Throughout this document, values are a machine-learned model's estimates of what the named functional would produce, not calculations or measurements. Some random noise has been added.

When Au(001)/Nb2C(01-12) (anti-CdI2 structure) with manganese at a dose of 4.3e14 cm^-2 between film and substrate (remark: not checked against measurements) is treated with ML-estimated r²SCAN, the relaxed work of separation (cost per unit area of detaching the film, with the impurity on the more favourable face) is 3.2 J/m².
The relaxed adhesion energy (work per area to split the interface, minimized over which surface keeps the impurity) that ML-estimated r²SCAN assigns to a film of Pd(001) on RuO2(101) (rutile structure) with magnesium at a coverage of 0.95 ML at the interface (remark: not checked against measurements) is 2.0 J/m².
For a system consisting of the AgMg(110)/MoB2(10-14) (rhombohedral MoB2 structure) stack with 2.1 atoms/nm² of zirconium between the layers (remark: this method has passed no lab check, and failed one on pairs that react), the ML-estimated r2SCAN+rVV10 work of separation after relaxation is 2.4 J/m².
The ML-estimated r²SCAN value of the separation energy per unit area (after relaxation, impurity kept on the side that minimizes the energy) for the Rh(111)/LiTaO3(10-10) (lithium niobate structure) interface with phosphorus at a coverage of 0.58 ML (remark: not checked against measurements) is 0.1 J/m².
Using ML-estimated r²SCAN, we find that the work of separation for an overlayer of Cd(0001) on HfO2(001) (tetragonal zirconia structure) with carbon at a dose of 3.4e14 cm^-2 at the buried interface (remark: not checked against measurements) is about 0.25 J/m².
Density functional theory with ML-estimated r2SCAN+rVV10 puts the relaxed adhesion energy (work per area to split the interface, minimized over which surface keeps the impurity) for the Sc(0001)/In2O3(110) (bixbyite structure) junction incorporating 2.1 atoms of nitrogen per square nanometre (remark: this method failed a lab check: a work of adhesion's change between two substrates) at 6.17 J/m².
For the Bi(0001)/HfSi2(111) (C49 structure) boundary decorated with 5.3 atoms of sulfur per square nanometre (remark: this method has passed no lab check, and failed one on pairs that react), ML-estimated r2SCAN+rVV10 gives the relaxed work of separation (impurity left on the energetically preferred surface) as about 0.3 J/m².
Our ML-estimated r2SCAN+rVV10 estimate of the work of adhesion (energy per area to part the interface into relaxed surfaces, leaving the impurity where the energy is lower) for Re(0001)/MgWO4(-111) (wolframite structure) with 12.0 fluorine atoms per square nanometre between film and substrate (remark: this method failed a lab check: a work of adhesion's change between two substrates) is about 0.7 J/m².
The ML-estimated r²SCAN data give the impurity-modified work of separation for the Al(111)/TiSi-terminated Ti5Si3(0001) (Mn5Si3 structure) junction incorporating 12.5 atoms/nm² of boron (remark: not checked against measurements) as 2.2 J/m².
Here the work of separation (relaxed, with the impurity staying on whichever surface gives the lower energy) for an interface holding a sheet density of 1.2e15 boron atoms per cm² between Ti(0001) and Sr-terminated SrHfO3(010) (orthorhombic perovskite structure) (remark: not checked against measurements) is given by ML-estimated r²SCAN as about 1.1 J/m².
Applied to the Co(0001)/VB(111) (CrB structure) stack with nitrogen at a coverage of 3/4 ML between the layers (remark: this method has passed no lab check, and failed one on pairs that react), ML-estimated r2SCAN+rVV10 gives the relaxed interfacial work of separation as 2.4 J/m².
When NiAl(110) bonded to TaN(110) (rock salt structure) with carbon at an areal density of 6.1 nm^-2 in between (remark: this method has passed no lab check, and failed one on pairs that react) is treated with ML-estimated r2SCAN+rVV10, the relaxed work of separation is 3.7 J/m².
For the RuAl(110)-on-Mg-terminated KMgF3(001) (cubic perovskite structure) interface carrying 7.4 atoms/nm² of sulfur (remark: not checked against measurements), the relaxed work of adhesion expected from ML-estimated r²SCAN is about 0.06 J/m².
Property: film-substrate work of separation (including relaxation, with the impurity remaining on the surface where it is more stable); system: NiAl(110) on HfSi2(101) (C49 structure) with a sheet density of 4.0e14 oxygen atoms per cm² between them (remark: not checked against measurements); ML-estimated r²SCAN value: 1.78 J/m².
Within the ML-estimated r2SCAN+rVV10 approximation, the relaxed work of separation (cost per unit area of detaching the film, with the impurity on the more favourable face) for a film of Tl(0001) on TaC(001) (rock salt structure) with sulfur impurities at 5.0e14 cm⁻² at the interface (remark: this method has passed no lab check, and failed one on pairs that react) takes the value about 0.8 J/m².
ML-estimated r2SCAN+rVV10 predicts the impurity-modified work of separation for Ta(110) in contact with Pd2Si(10-11) (Fe2P structure) across an interface containing 10.6 hydrogen atoms per square nanometre (remark: this method has passed no lab check, and failed one on pairs that react) to be 2.3 J/m².
